Machine-learning estimates, not calculations

At the surrogate r²SCAN level, As migration by the interstitial mechanism in ZrO2 (space group P42/nmc) (tetragonal, charge -1) shows a migration barrier of 0.92 eV. According to ML-estimated r²SCAN, P migration by the vacancy mechanism in MgO (space group Fm-3m) (rock-salt, on O's site, paired with a vacancy of O, charge +1) has a migration barrier of 3.11 eV. According to surrogate r²SCAN, He_i migration in Au (space group Fm-3m) (fcc) has a migration barrier of 0.2 eV. According to surrogate r²SCAN, B migration by the interstitial mechanism in GaSb (space group F-43m) (zinc-blende, charge 0) has a migration barrier of 0.66 eV.